According to ML-r²SCAN+rVV10, Rb6Mg6Sn6S17 [Pmn21] has a bulk modulus of 28 GPa.

At the ML-r²SCAN level, Bi4Mo6O19 [Pmm2] shows a bulk modulus of 117 GPa.

At the ML-r²SCAN+U level, GdNb5SiNi2O12 [P21] shows a bulk modulus of 166 GPa.

According to ML-r²SCAN, PdSn15O32 [P1] has a bulk modulus of 204 GPa.

According to ML-r²SCAN, SrAl11ZnGa6Fe [R-3m] has a bulk modulus of 74 GPa.

According to ML-r²SCAN+rVV10, Y3Ge11 [Immm] has a bulk modulus of 83 GPa.

According to ML-r²SCAN, SrMg2RhBi [P4/mmm] has a bulk modulus of 52 GPa.

According to ML-r²SCAN, Nd2Tl [P63/mmc] has a bulk modulus of 49 GPa.